Output of a DFT surrogate (not first-principles results):

We ran ML-DFT-r2SCAN on Eu2SiO3F2 (I4/m) and found that its predicted band gap is 0.5 eV.
We ran ML-r²SCAN+rVV10 on CdBeGa4S8 (Pmmn) and found that its predicted band gap is 2.1 eV.
We ran ML-r²SCAN+U+rVV10 on Li2Mn5F12 (C2/m) and found that its predicted band gap is 3.7 eV.
We ran ML-DFT-r2SCAN on Sr5La5CuNi4O20 (P1) and found that its predicted band gap is 0.0 eV.